Estimates, from a fitted model

Columns: ML-estimated elastic stiffness constant C12 [GPa]; ML-estimated enthalpy of formation from the elements [eV/atom]; ML-estimated heat conductivity [W/(m K)]; ML-estimated volume per atom [Å³]; ML-estimated Debye temperature [K]
Mo0.57V0.43 | 154, -0.11, 86, 14.70, 421
YSi3 | 57, -0.43, 19.1, 17.66, 468
PmNi | 55, -0.31, 20.9, 21.4, 189
Tb2GeBr2 (R-3m) | 24.0, -1.68, 1.64, 29.1, 204
InZrS4 (I-4) | 21.1, -1.19, 1.69, 23.0, 243
LiTaSe3 | 20.1, -1.00, 1.12, 21.6, 202
Cu0.98Au0.02 | 123, -0.01, 335, 11.88, 336
In12.92Sn0.08Au41 | 111, -0.15, 53, 17.74, 144
LaPd2 | 94, -0.85, 22.3, 19.66, 218
Sc4Ge3 | 39.0, -0.95, 2.66, 19.91, 391
Zn33RuRh6 | 80, -0.29, 24.5, 14.32, 335
AlFeNi | 116, -0.38, 25.1, 12.36, 429
Mg3Al2Ge3O12 | 112, -2.75, 4.30, 9.87, 665
Cu1.8Se0.97S0.03 | 67, -0.18, 1.57, 16.74, 198
Co0.27Fe2.73O4 | 147, -1.66, 7.2, 10.30, 539
Zr0.66Pt0.34 | 133, -0.84, 8.3, 20.0, 201